Surrogate-model predictions

surrogate r2SCAN+rVV10 predicts that WSe₂ (0001) (P6₃/mmc) with a ScAl₃ (110) (Pm-3m) overlayer (remark: this method failed a lab check: work of separation) has a work per unit area to separate the interface into two free surfaces of 0.6 J/m2.
surrogate r2SCAN+rVV10 predicts that Ge (111) (Fd-3m) with a BaAgSb (0001) (P6₃/mmc) overlayer has a work per unit area to separate the interface into two free surfaces of 0.9 J/m2.
surrogate r2SCAN+rVV10 gives Ca₃V₂O₈ (201) (C2/m) with a FeAs₂ (010) (Pnnm) overlayer a work per unit area to separate the interface into two free surfaces of 0.5 J/m2.
surrogate r2SCAN+rVV10 gives CrB₄ (100) (Pnnm) with a Ca (111) (Fm-3m) overlayer a work per unit area to separate the interface into two free surfaces of 3.2 J/m2.
surrogate r2SCAN+rVV10 predicts that Hf (0001)/Al-ended aluminium diboride-type AlB₂ (0001) (remark: this method has passed no lab check, and failed one on pairs that react) has a reversible work per unit area to separate the interface into two free surfaces of 3.8 J/m2.
surrogate r2SCAN+rVV10 predicts that ZnTe (100) (F-43m) with an Al (110) (Fm-3m) overlayer (remark: this method failed a lab check: work of separation) has a work per unit area to separate the interface into two free surfaces of 0.7 J/m2.
surrogate r2SCAN+rVV10 predicts that CrO₂ (101) (P4₂/mnm) with a Nb₃Sn (100) (Pm-3n) overlayer has a work per unit area to separate the interface into two free surfaces of 3.9 J/m2.
surrogate r2SCAN+rVV10 gives Pt(111) on NaCl(001) (rock salt structure) (remark: this method failed a lab check: a work of adhesion's change between two substrates) a reversible work per unit area to separate the interface into two free surfaces of 0.5 J/m2.